Estimated by a model fitted to DFT

Diffusion of N-site Be via N vacancies in TiN was studied in ML-r²SCAN, where its migration barrier equals 3.7 eV.

Diffusion of B-site Nb via B vacancies in zinc-blende BAs (space group F4̄3m) (q = 0) was studied in surrogate HSE06, where its migration barrier equals 3.95 eV.

Within ML-estimated HSE06, Co migration by the interstitial mechanism in GaSb (space group F-43m) (zinc-blende, charge +1) is found to have a migration barrier of 0.43 eV.

Asᵢ migration in zircon-type ZrSiO₄ (space group I4₁/amd) (q = +3) was studied in ML-predicted r²SCAN, where its migration barrier equals 1.29 eV.

Within ML-estimated r²SCAN, Ga migration by the interstitial mechanism in ZnTe (space group F-43m) (zinc-blende, charge +1) is found to have a migration barrier of 0.92 eV.

Te migration by the interstitial mechanism in Y2O3 (space group Ia-3) (bixbyite, charge 0) was studied in ML-predicted r²SCAN, where its migration barrier equals 1.07 eV.

Within ML-HSE06, Agᵢ migration in GaN (q = +2) is found to have a migration barrier of 0.95 eV.

Within surrogate HSE06, diffusion of Al-site Mn via Al vacancies in θ-Al₂O₃ (space group C2/m) (q = +1) is found to have a migration barrier of 2.98 eV.

Pᵢ migration in Ge (q = 0) was studied in estimated r²SCAN, where its migration barrier equals 0.39 eV.

Within ML-HSE06, Taᵢ migration in 4H-SiC (space group P6₃mc) (q = +2) is found to have a migration barrier of 2.49 eV.

Sr migration by the interstitial mechanism in Y3Al5O12 (space group Ia-3d) (garnet, charge +2) was studied in ML-predicted HSE06, where its migration barrier equals 1.04 eV.

N migration by the vacancy mechanism in W (space group Im-3m) (bcc, on W's site, paired with a vacancy of W) was studied in surrogate r²SCAN, where its migration barrier equals 1.81 eV.

Within ML-predicted r²SCAN, diffusion of O-site N via O vacancies in α-quartz GeO₂ (space group P3₁21) (q = +3) is found to have a migration barrier of 2.43 eV.

Within ML-estimated HSE06, Al migration by the vacancy mechanism in ZnS (space group F-43m) (zinc-blende, on Zn's site, paired with a vacancy of Zn, charge -1) is found to have a migration barrier of 1.63 eV.

Nᵢ migration in bixbyite Sc₂O₃ (space group Ia3̄) (q = +1) was studied in estimated r²SCAN, where its migration barrier equals 1.55 eV.

Within estimated HSE06, Ga migration by the interstitial mechanism in LiTaO3 (space group R3c) (rhombohedral, charge +1) is found to have a migration barrier of 1.05 eV.

Diffusion of Zr-site Be via Zr vacancies in monoclinic ZrO₂ (space group P2₁/c) (q = -6) was studied in ML-predicted r²SCAN, where its migration barrier equals 1.85 eV.

Moᵢ migration in rhombohedral LaAlO₃ (space group R3̄c) (q = +3) was studied in estimated HSE06, where its migration barrier equals 2.3 eV.

Gaᵢ migration in bulk 2H-WSe₂ (space group P6₃/mmc) (q = +1) was studied in ML-predicted HSE06, where its migration barrier equals 1.34 eV.

Within surrogate HSE06, Taᵢ migration in GaAs (q = +2) is found to have a migration barrier of 1.85 eV.

Within ML-predicted HSE06, diffusion of N-site S via N vacancies in orthorhombic Si₂N₂O (space group Cmc2₁) (q = -2) is found to have a migration barrier of 4.95 eV.

Diffusion of O-site Se via O vacancies in ZnO (q = +2) was studied in estimated HSE06, where its migration barrier equals 1.89 eV.

Diffusion of O-site Br via O vacancies in zircon-type HfSiO₄ (space group I4₁/amd) (q = +3) was studied in ML-predicted r²SCAN, where its migration barrier equals 3 eV.

Biᵢ migration in tetragonal SnO (space group P4/nmm) (q = +3) was studied in estimated r²SCAN, where its migration barrier equals 1.12 eV.

Within ML-estimated HSE06, diffusion of Si-site Y via Si vacancies in Si (q = +3) is found to have a migration barrier of 2.24 eV.

Within surrogate r²SCAN, diffusion of Au-site Re via Au vacancies in Au is found to have a migration barrier of 1.4 eV.

Within ML-r²SCAN, diffusion of La-site Na via La vacancies in hexagonal La₂O₃ (space group P3̄m1) (q = -5) is found to have a migration barrier of 1.6 eV.

Br migration by the interstitial mechanism in BeO (space group P63mc) (wurtzite, charge -1) was studied in surrogate r²SCAN, where its migration barrier equals 1.7 eV.

Within ML-estimated HSE06, Crᵢ migration in rutile SnO₂ (space group P4₂/mnm) (q = +2) is found to have a migration barrier of 0.9 eV.

Within surrogate r²SCAN, Coᵢ migration in polar orthorhombic HfO₂ (space group Pca2₁) (q = +1) is found to have a migration barrier of 2.07 eV.

Within ML-estimated r²SCAN, Biᵢ migration in ordered crystalline InGaZnO₄ (space group P2/m) (q = +3) is found to have a migration barrier of 1.58 eV.

Within estimated r²SCAN, Pd migration by the interstitial mechanism in CdTe (space group F-43m) (zinc-blende, charge +1) is found to have a migration barrier of 0.31 eV.